# Properties predicted by machine learning for possibly hypothetical materials (not first-principles results)

GaBMoO6 (Ia-3, No. 206) / ML-r2SCAN+U / mean electron effective mass: 2.31 m_e
monolayer antimonene on Sn(100) / ML-r2SCAN+rVV10 / unrelaxed work of separation: 0.44 J/m²